Machine-learning estimates (not simulated directly):

Compound & Space group & Case & Functional & ΔEf [eV] \\
\hline
V3MoRu2 & P-3m1 & neutral V vacancy, V-rich & ML-r2SCAN & 2.85 \\